Estimates, from a fitted model

For each compound: ML-estimated ε_∞; ML-estimated formation enthalpy [eV atom⁻¹]
As₀.₈₅₅₄P₀.₀₅₄₆Se₂ 8.8 -0.08
ZnWO₃ 5.7 -1.91
Te₀.₇₆F₀.₂₄ 12.9 -0.57
Ga₂Ge₂Te₅ 14.3 -0.32
Ni₀.₉₂Co₀.₀₈F₂ 2.33 -2.27
SnCl4 2.90 -1.07
Fe0.9108In0.0092O 7.1 -1.46
Ho2Hf2Ni3I6O25 4.16 -1.56